Learned estimates of DFT results for materials that may not exist (not calculations).

ML-r2SCAN+rVV10 with HSE06 band edges run on nickel(001) in contact with boron nitride (0001) (layered boron nitride structure) finished: Schottky barrier to the conduction band = 2.82 eV
ML-r2SCAN+rVV10 run on orthorhombic zirconium digermanide (001)/rhombohedral NaErS2(10-14) junction (remark: this method failed a lab check) finished: work of separation = 0.73 J/m²
ML-r²SCAN run on amorphous Si0.63B0.25P0.12O1.935 (remark: a learned potential made the glass) finished: εs = 3.79
ML-r2SCAN+rVV10 run on monoclinic diindium trisulfide in Cc, (021) facet finished: surface energy = 0.58 J/m²
ML-r²SCAN run on AlGaN2(000-1) with a ScZn12 overlayer finished: interfacial energy = 1.20 J/m²
ML-r²SCAN run on monoclinic Sr4PdAg in C2/c, (100) facet finished: work function = 2.62 eV
ML-r2SCAN+rVV10 with HSE06 band edges run on Fm-3m Rh(111) on P-4m2 AlInP2(100) [zincblende (110)], fit 2 (remark: this method failed a lab check) finished: Schottky barrier to the conduction band = 0.89 eV
ML-HSE run on trigonal Ba10Nb10Br2N3O25 in P3m1 finished: estimated band gap = 0.00 eV
ML-r2SCAN+rVV10 run on titanium aluminide (101) in contact with lanthanum oxyorthosilicate (100) (X1 oxyorthosilicate structure) (remark: this method failed a lab check) finished: work of separation = 1.28 J/m²
ML-r2SCAN+rVV10 run on amorphous Ti0.67Pb0.25Bi0.08O1.71 (remark: a learned potential made the glass) finished: Young's modulus of elasticity = 76 GPa
ML-r²SCAN run on monoclinic AuRhCl4 in C2/c finished: static k value = 5.54
ML-r2SCAN+rVV10 run on amorphous Zn36Ga36Te28 oxide (remark: a learned potential made the glass) finished: Young's modulus of elasticity = 70 GPa
ML-HSE06 with spin–orbit coupling run on CdMgTe (6.25% Cd)/zinc selenide heterojunction grown on CdS0.0625Te0.9375(001) (remark: this method failed a lab check) finished: conduction band offset (second layer relative to the first layer) = -1.39 eV
an ML model of a dielectric-dependent hybrid with spin–orbit coupling run on Sr0.5Pb0.5ZrO3/AgTaO3 on Sr0.5Pb0.5ZrO3(001) (remark: this method failed a lab check) finished: valence band offset (first layer relative to the second layer) = 0.21 eV
ML-HSE run on tetragonal CeTlOSe2 in P4/nmm finished: estimated band gap = 0.00 eV
ML-r²SCAN run on tetragonal TlSc2CaCu2O7 in P4/mmm, (100) facet finished: surface energy = 1.01 J/m²
ML-r²SCAN run on W6Y2C in Pmn21 finished: estimated band gap = 0.00 eV
ML-r²SCAN run on orthorhombic K2Tl5Ag3Mg2Hg2S14 in C222, neutral thallium vacancy (V_Tl), Tl-rich finished: E_f = 2.24 eV
ML-HSE run on AsTaSe2 in P63/mmc finished: estimated band gap = 0.00 eV
ML-r2SCAN+rVV10 with HSE06 band edges run on BaS3 in P-421m, N on S's site, in the growth that favours it most (remark: further charges may be stable) finished: defect formation energy with EF halfway between the VBM and CBM = 2.97 eV
ML-r2SCAN on a learned potential's paths run on monoclinic Na2Zn(NO3)4 in P2_1/c, migration of the sodium vacancy, ion charge: 1, path: the easiest finished: migration energy = 0.61 eV
ML-HSE06 with spin–orbit coupling run on In0.375Al0.5Ga0.125N/gallium nitride heterojunction grown on AlN(0001) (remark: this method failed a lab check) finished: valence band offset (first layer relative to the second layer) = 0.22 eV
ML-r²SCAN run on NbGe2 on CdTe(001) finished: interfacial energy = 1.20 J/m²
ML-r2SCAN+rVV10 run on amorphous Ge0.85Sr0.1La0.05O1.875 (remark: a learned potential made the glass) finished: volumetric mass density = 4.22 g/cm3
ML-r2SCANh run on tetragonal Zn15PbSn8Si8P32 in P-4 finished: ΔEf = -0.29 eV atom⁻¹
ML-r2SCAN+rVV10 run on Li2YSbS4 in Imma (remark: without LO-TO splitting) finished: highest phonon wavenumber at q = 0 (without LO–TO splitting) = 318 cm⁻¹
ML-r²SCAN run on hexagonal scandium in P6_3/mmc, dilute V impurity finished: enthalpy of solution from the pure element = 0.68 eV
ML-r2SCAN+rVV10 with HSE06 band edges run on orthorhombic lead zirconate (100) with a cubic calcium fluoride (111) overlayer, coincidence cell 2 finished: valence band offset (film relative to the substrate) = -4.43 eV
ML-r²SCAN run on Sb2IrSi3 in Fmmm finished: incompressibility = 103 GPa
ML-r2SCAN+rVV10 run on orthorhombic dinickel silicide (100)/tetragonal copper dialuminide (110) junction (remark: this method failed a lab check) finished: work of separation = 3.77 J/m²
ML-r²SCAN run on tetragonal Mg4HgBe11Te16 in I-42m, (101) facet finished: surface energy = 0.43 J/m²
ML-r²SCAN run on cubic Ca4Mg4Ru3H22 in P-43m finished: κL (avg., isotopically pure, 300 K, r2SCAN-BTE) = 5.0 W/m·K